compound & symmetry & functional & E_surf [J/m²] \\
\hline
(001)-oriented orthorhombic CuVO4 surface & Imma & ML-DFT (r2SCAN) & 0.29 \\